Surrogate-model predictions

- B13C2 (01-12)/ZrTe3 (001): ML-estimated r²SCAN+rVV10 work of separation 1.14 J/m²